Formula	Symmetry	System	Theory	Remark	Result
monoclinic Na2ZnGeO4	#7	-	ML-r2SCAN	-	formation energy -1.90 eV atom⁻¹
interface of CdTe0.6875Se0.3125 with InP0.3125As0.6875 (substrate: Al0.4375Ga0.5625Sb(001))	-	-	ML-HSE06 with spin–orbit coupling	this method failed a lab check	valence band offset E_v(CdSe0.3125Te0.6875) − E_v(InAs0.6875P0.3125) -0.03 eV
amorphous Hf84Y10Zr6 oxide	-	-	ML-r2SCAN with HSE06's shift	a learned potential made the glass; this method failed a lab check	estimated optical band gap E_g from the Tauc plot 5.42 eV
interface of KNbO3 with YLuO3 (substrate: CaSnO3(001))	-	-	an ML model of a dielectric-dependent hybrid with spin–orbit coupling	this method failed a lab check	valence band offset E_v(KNbO3) − E_v(YLuO3) -0.41 eV
hexagonal Be(10-10)/cubic GeTe(100) stack, fit 2	-	-	ML-r2SCAN+rVV10	this method failed a lab check	interfacial work of separation 1.22 J/m2
(100)-oriented tetragonal Mn12BeInSb2 surface	#129	-	ML-r2SCAN+rVV10	-	workfunction 4.20 eV
Mn4O(PO4)2	P21/c	-	ML-r2SCAN	-	static relative permittivity 9.7
RhGeTe	Pbca	interstitial H	ML-DD-RSH-CAM	further charges may be stable	(0/+) level relative to the valence band maximum 0.54 eV
orthorhombic BaAgF4	#63	-	ML-PBEsol+U	-	static relative permittivity 10.3
tetragonal Pb4Hf3GeO12	#107	-	ML-r2SCAN	-	formation energy -2.47 eV atom⁻¹
monolayer MoSi2N4 on AuAl2(111)	-	-	ML-r2SCAN+rVV10 with HSE06 band edges	this method failed a lab check	n-type Schottky barrier height 0.35 eV
Tl(0001) in contact with YF3(111)	-	-	ML-r2SCAN+rVV10 with HSE06 band edges	-	n-type Schottky barrier height 3.65 eV
tetragonal Ti5RuPd4	#123	-	ML-r2SCAN	-	plasma frequency ω_p 3.99 eV
monoclinic Nb5Mo4Mg	#13	-	ML-r2SCAN	-	plasma frequency ω_p 3.88 eV
monoclinic CaCu2P9Pd3O29	#14	-	ML-HSE06	-	optical dielectric constant 2.94
trigonal BaInCrF6	#156	-	ML-r2SCAN+U	-	estimated band-gap energy 3.00 eV